Machine-learning estimates, not calculations

| formula | functional | W_sep [J m-2] |
|---|---|---|
| Y2BiO2 (001) [I4/mmm]/CoSi2 (111) [Fm-3m] | ML-estimated r2SCAN+rVV10 | 2.72 |